Surrogate-model predictions

Q: What does estimated r2SCAN+rVV10 give for an YB12(111)/Pt2Te3(0001) junction?
A: The work of separation is 1.03 J/m².